formula	symmetry	method	hydrostatic bulk modulus [GPa]
MgAl	Pm-3m, no. 221	ML-r²SCAN	58